{"compound": "CaxPb1−xHfO3 (x = 0.5)/KNbO3 heterojunction, pseudomorphic on La0.5Bi0.5Al0.25Sc0.75O3(001)", "method": "an ML model of a dielectric-dependent hybrid + SOC", "remark": "this method failed a lab check", "electron barrier from the first layer into the second [eV]": -2.45}
{"compound": "orthorhombic RuGa2(001) contacted by cubic Au(111)", "method": "ML-r²SCAN+rVV10 with HSE06 band edges", "remark": "this method failed a lab check", "electron barrier [eV]": 0.83}